ML-r²SCAN gives La5Y15LuMg45 [#194] a plasma energy ħω_p of 2.0 eV.

ML-r2SCAN+rVV10 gives the orthorhombic CuTe(001)/tetragonal Cu2ZnGeSe4(001) interface (remark: this method failed a lab check) a separation work of 0.4 J/m2.

ML-r²SCAN gives amorphous SiO2/HfO2 with an oxide layer of 75% Al and 25% C (remark: a learned potential made the glass; this method failed a lab check; the HfO2 is largely crystalline) a threshold-voltage change (ΔVTH) of 0.08 V.

ML-r²SCAN gives SrCdRuPbO6 [#14] an effective mass of holes of 3.0 mₑ.

ML-r²SCAN gives glassy Cu–Ni–Zr–B (34 at.% Cu, 18 at.% Ni, 9 at.% Zr and 39 at.% B) (remark: a learned potential made the glass) a density (d) of 7.3 g/cm^3.

ML-r²SCAN predicts that ZrAl8C7 [#166] has a predicted band gap Eg of 0.0 eV.

ML-r2SCAN+rVV10 gives CrNi5Se12 [#12] a predicted band gap Eg of 0.0 eV.

ML-HSE06 predicts that PdGe15O32 [C2] has a high-frequency dielectric constant ε∞ of 4.1.

ML-r²SCAN gives Sr2Ni6B [#52] a plasma energy ħω_p of 2.2 eV.

ML-r²SCAN predicts that the Au3Ca/HfO2 interface (remark: a learned potential made the glass) has a work of adhesion Wad for rigid separation of 1.9 J/m2.

ML-r2SCAN+rVV10 with HSE06 band edges predicts that C2/m Ga4GeO8(20-1) on I4/mmm K2HgO2(001) has an Ev(Ga4GeO8) - Ev(K2HgO2) of -3.9 eV.

ML-r2SCAN+rVV10 with HSE06 band edges gives a film of tetragonal PbTiO3(100) on cubic BeTe(100), fit 2 an Ev(PbTiO3) - Ev(BeTe) of -2.1 eV.